Rough figures, taken from calculations and perturbed at random

When Mo in interstitial configuration in charge state +2 in wurtzite GaN (unpaired electrons: 2) is calculated with approximate r2SCAN, the migration enthalpy (within the (0 0 1) plane) is 1 eV.